# Approximate values from a learned model for known or invented materials (not first-principles results)

## ScYSiS (space group Cmcm, #63), (001) surface
ML-RPBE results
energy of oxygen adsorption with the revised Perdew–Burke–Ernzerhof (RPBE) functional: -1.48 eV

## Pd2Fe (space group P63/mmc, #194), (10-10) surface
an ML model of the study of adsorption in HSE06+D4 (starting from r2SCAN+rVV10's structures) results
O* adsorption energy ΔE_ads (hybrid DFT, HSE06+D4): 0.29 eV

## Pd9CaSr2 (space group P-43n, #218), (111) surface
ML-RPBE results
energy of carbon adsorption with the revised Perdew–Burke–Ernzerhof (RPBE) functional: 2.04 eV

## Au19Pd15Ca (space group C2, #5), (101) surface
ML-r2SCAN meta-GGA results
H2O adsorption energy (r2SCAN): -0.86 eV

## Eu2O3 (space group C2/m), (20-1) surface
an ML model of the study of adsorption in HSE06+D4 (starting from r2SCAN+rVV10's structures) results
S* adsorption energy ΔE_ads (hybrid DFT, HSE06+D4): 0.21 eV

## AgIn6Al2NaSe12 (space group C2/c, #15), (010) surface
ML-RPBE results
energy of hydrogen adsorption with the revised Perdew–Burke–Ernzerhof (RPBE) functional: 0.07 eV

## Ta5Ge (space group P-3m1, #164), (0001) surface
ML-r2SCAN meta-GGA results
CO adsorption energy (r2SCAN): -2.68 eV

## Bi3Ac2K2Cs3O10 (space group Pma2, #28), (100) surface
an ML model of the study of adsorption in HSE06 (starting from r2SCAN's structures) results
F adsorption energy (HSE06): 0.61 eV

## TbCoSi2 (space group Cmcm), (201) surface
an ML model of the study of adsorption in HSE06 (starting from r2SCAN's structures) results
H adsorption energy (HSE06): -0.68 eV

## UV30C30H (space group R-3), (0001) surface
an ML model of the study of adsorption in HSE06+D4 (starting from r2SCAN's structures) results
O* adsorption energy ΔE_ads (hybrid DFT, HSE06+D4): -0.53 eV

## VMn3Se6 (space group P21/m, #11), (001) surface
ML-RPBE results
*OH adsorption energy ΔE from RPBE: 0.49 eV

## NbTa2S6 (space group P-31m, #162), (2-1-11) surface
ML-RPBE results
energy of hydrogen adsorption with the revised Perdew–Burke–Ernzerhof (RPBE) functional: 0.18 eV

## Tc2Nb2C3 (space group C2/m, #12), (310) surface
ML-RPBE results
energy of oxygen adsorption with the revised Perdew–Burke–Ernzerhof (RPBE) functional: -0.69 eV

## Ru5Cr (space group Amm2, #38), (113) surface
ML-RPBE results
energy of hydrogen adsorption with the revised Perdew–Burke–Ernzerhof (RPBE) functional: -0.57 eV

## LuIn3Al8P12 (space group P1), (001) surface
ML-RPBE results
energy of carbon adsorption with the revised Perdew–Burke–Ernzerhof (RPBE) functional: 3.69 eV

## TlAuLi2 (space group F-43m, #216), (110) surface
ML-RPBE results
energy of nitrogen adsorption with the revised Perdew–Burke–Ernzerhof (RPBE) functional: 1.06 eV

## W2ZrAu (space group P63/mmc), (0001) surface
ML-RPBE results
energy of sulfur adsorption with the revised Perdew–Burke–Ernzerhof (RPBE) functional: -2.49 eV

## Ni3Fe3Mg18Se8O16 (space group P-1, #2), (001) surface
ML-RPBE results
energy of carbon adsorption with the revised Perdew–Burke–Ernzerhof (RPBE) functional: 4.11 eV

## MgAsTe (space group Pnma, #62), (100) surface
ML-RPBE results
energy of hydrogen adsorption with the revised Perdew–Burke–Ernzerhof (RPBE) functional: 0.68 eV

## CdPt5Si (space group P4/mmm, #123), (001) surface
ML-r2SCAN meta-GGA results
NH3 adsorption energy (r2SCAN): -0.91 eV

## Pd2Ir4TcAl4Zr2 (space group R3m, #160), (0001) surface
an ML model of the study of adsorption in HSE06+D4 (starting from r2SCAN's structures) results
H* adsorption energy ΔE_ads (hybrid DFT, HSE06+D4): -0.63 eV

## CaSiH (space group R-3m), (0001) surface
ML-RPBE results
*CO adsorption energy ΔE from RPBE: -0.46 eV

## SrCa3Pt (space group Cmmm), (221) surface
ML-RPBE results
energy of nitrogen adsorption with the revised Perdew–Burke–Ernzerhof (RPBE) functional: -0.93 eV

## Sc6InAl3 (space group P21/m), (100) surface
ML-RPBE results
energy of oxygen adsorption with the revised Perdew–Burke–Ernzerhof (RPBE) functional: -3.25 eV

## Al5Rh4Ta (space group P4/mmm, #123), (104) surface
ML-RPBE results
*HCOO adsorption energy ΔE from RPBE: -2.04 eV

## ordered ZnGe0.5Sn0.5N2 (space group Cmc21, #36), (150) surface
ML-RPBE results
energy of hydrogen adsorption with the revised Perdew–Burke–Ernzerhof (RPBE) functional: -1.07 eV

## Ca19As2 (space group P-3, #147), (0001) surface
an ML model of the study of adsorption in HSE06+D4 (starting from r2SCAN+rVV10's structures) results
CO adsorption energy (HSE06+D4): -1.59 eV

## TiY2O5 (space group Pnma, #62), (001) surface
ML-RPBE results
energy of nitrogen adsorption with the revised Perdew–Burke–Ernzerhof (RPBE) functional: 2.43 eV

## RuNiLa3 (space group Pmmn, #59), (001) surface
ML-RPBE results
energy of carbon adsorption with the revised Perdew–Burke–Ernzerhof (RPBE) functional: 2.26 eV

## TiNbIn (space group P63/mmc), (0001) surface
an ML model of the study of adsorption in HSE06+D4 (starting from r2SCAN's structures) results
H* adsorption energy ΔE_ads (hybrid DFT, HSE06+D4): -1.16 eV

## AlInNi2O5 (space group Pmma, #51), (011) surface
ML-RPBE results
energy of hydrogen adsorption with the revised Perdew–Burke–Ernzerhof (RPBE) functional: -0.33 eV

## Zr7N8 (space group P-1, #2), (001) surface
ML-r2SCAN meta-GGA results
r2SCAN-calculated oxygen adsorption energy ΔE_O: -0.63 eV